Output of a DFT surrogate for known or invented materials.

We ran ML-DFT (r2SCAN) on Fr3AuRu2(SO4)6 (P6_3/mmc) and found that its formation energy is -1.40 eV/atom.
When amorphous strontium silicon scandium oxide (Si/(Sr+Si+Sc) = 0.29, Sc/(Sr+Si+Sc) = 0.13) is calculated with ML-DFT (r2SCAN) (remark: a learned potential made the glass), the formation energy is -3.24 eV/atom.
We ran ML-r²SCAN with HSE06 band edges on antisite Sc on the Ca sublattice (ScCa) in CaSc4Si5O17 (P2_1/m) (remark: further charges may be stable) and found that its transition level above valence band (+1/0) is 5.44 eV.
We ran ML-hybrid DFT (HSE06) on RbLi2Sc3O6 (P6_3/mmc) and found that its predicted band gap is 5.27 eV.
When a TaN(11-20) (P-6m2)/ZnWO4(010) stack is calculated with ML-r²SCAN+rVV10 with HSE06 band edges (remark: this method failed a lab check), the electron barrier is 0.27 eV.
When SrSe(100)/SrF2(110) is calculated with ML-r²SCAN+rVV10 with HSE06 band edges, the valence offset (film less substrate) is 5.14 eV.
When Ge8H6Br2CuN2 (C2/m) is calculated with ML-r²SCAN+rVV10, the hole mass is 1.36 m_e.
We ran ML-DFT (r2SCAN) on the AlGaAs2(110)–Hf2Si interface and found that its interface energy is 0.90 J/m².
When the a-ZrO2/Al3Mo interface is calculated with ML-DFT (r2SCAN) (remark: a learned potential made the glass; this method failed a lab check), the effective work function is 3.68 eV.
We ran ML-r²SCAN+rVV10 on CsSrAsTe3 (P2_1/c) and found that its electron effective mass is 0.65 m_e.
We ran ML-DFT (r2SCAN) on Al2IrNb3O12 (P2_1/c) (remark: without LO-TO splitting) and found that its highest zone-center phonon is 855 cm-1.
We ran ML-r²SCAN with HSE06 band edges on N on O's site in BaSi(PO4)2 (C2/m) (remark: further charges may be stable) and found that its transition level above valence band (0/-1) is 2.82 eV.
When the (71-1) surface of Ga4TiO8 (C2/m) (from the bulk band edges) is calculated with ML-hybrid DFT (HSE06), the ionization potential is 9.04 eV.
We ran ML-r²SCAN+U+rVV10 on Fr2PuCl6 (P-3m1) and found that its hole mass is 5.7 m_e.
We ran ML-DFT (r2SCAN) on Ba2PtZn3 (Fmmm) and found that its formation energy is -0.45 eV/atom.
When VGe2 on AlP(001) is calculated with ML-DFT (r2SCAN), the interface energy is 1.25 J/m².